Rough figures, taken from calculations and perturbed at random

Within approximate HSE06 hybrid DFT, a Sn–Lu defect pair (Sn_Hf–Lu_Hf) in monoclinic HfO2 [P2_1/c] is found to have a binding energy (positive if they attract) (Lu_Hf(+1) + Sn_Hf(0) → Lu_Hf–Sn_Hf(+1)) of 0.41 eV.